Surrogate-model predictions

* Lu2O3(110) on Mg2SiO4(010): ML-predicted r2SCAN+rVV10 interface separation energy 1.77 J/m^2